# Approximate values from a learned model for possibly hypothetical materials (not first-principles results)

At the ML-r2SCAN with HSE06 band edges level, the Nb_Mo defect in tetragonal Sr₂ZnMoO₆ (at the chemical potential limit most favorable to the defect) (remark: further charges may be stable) shows a formation energy with Fermi level in mid gap of 1.12 eV.
According to ML-DFT (r2SCAN), the (111) facet of Cr₃Ir (#223) has a surface energy of 2.44 J/m².
According to ML-DFT (r2SCAN), the (110) facet of Fe₄Ir (#87) has a work function of 4.02 eV.
According to ML-hybrid DFT (HSE06), Cu24PaAs7S32 (P-42m) has a predicted band gap of 0.53 eV.
According to ML-DFT (r2SCAN), amorphous P83W9Ga8 oxide (remark: a learned potential made the glass) has a static dielectric constant of 5.99.
At the ML-DFT (r2SCAN) level, MnNi₃In₂ (#164) shows a formation energy of -0.16 eV per atom.
According to ML-r2SCAN+rVV10, TlIn₂GaSe₄ (#23) has a bulk modulus of 29.0 GPa.
At the ML-r2SCAN+rVV10 level, ordered Cs₁.₅Na₀.₅O₉ (#191) shows a formation energy of -0.52 eV per atom.
According to ML-DFT (r2SCAN), Al₂MoO₆ (#141) has a hole mass of 1.73 m_e.
At the ML-r2SCAN with hybrid band edges level, a-Ho₀.₈Al₀.₂O₁.₅ on top of Si (remark: a learned potential made the glass; this method failed a lab check; 4f levels left out) shows an electron barrier of 1.73 eV.
At the ML-DFT (r2SCAN) level, a neutral Rh vacancy in V3Mn2Rh (P4/mmm) (Rh-rich) shows a formation energy of 2.30 eV.
According to ML-r2SCAN on a learned potential's paths, Ca migration by the interstitial mechanism in CaSi2O4 (Pnma) (charge: 2, path: the easiest) has a migration barrier of 1.57 eV.
According to ML-r2SCAN+rVV10, La6ZnAs5RuF8 (Cmmm) (remark: without LO-TO splitting) has a highest zone-center phonon frequency of 366 cm⁻¹.
According to ML-r2SCAN+rVV10, the (101) surface of BaMnS2 (Pnma) has an ionization potential of 4.23 eV.
At the ML-r2SCAN with HSE06 band edges level, a RuZn₃ contact on Si(100) (remark: this method failed a lab check) shows an electron barrier of 0.48 eV.
At the ML-DFT (r2SCAN) level, Pb in Au at 700 K shows a free energy of segregation to grain boundaries of -0.46 eV.
At the ML-DFT (r2SCAN) level, Sc₄CoTePd₅Au₂ (#174) shows a formation energy of -0.79 eV per atom.
According to ML-DFT (r2SCAN), cubic thulia has a static dielectric constant of 12.3.
According to ML-r2SCAN+rVV10, Na₂Ag₂NpTe₄ (#12) has a formation energy of -0.81 eV per atom.
At the ML-hybrid DFT (HSE06) level, TiTeO₅ (#14) (remark: without LO-TO splitting) shows a highest zone-center phonon frequency of 901 cm⁻¹.
At the ML-DFT (r2SCAN) level, Ta₅Mn₄Zn (#123) shows a predicted band gap of 0.00 eV.
According to an ML model of a dielectric-dependent hybrid+SOC, β-Sc0.25Ga1.75O3/β-Ga2O3 on β-Al0.75Ga1.25O3(−201) (remark: this method failed a lab check) has a hole barrier from the first layer into the second of -0.01 eV.
At the ML-DFT (r2SCAN) level, PdAuBa₂ (#51) shows a predicted band gap of 0.00 eV.
At the ML-DFT (r2SCAN) level, the (110) facet of VRh₄Al₅ (#100) shows a surface energy of 2.02 J/m².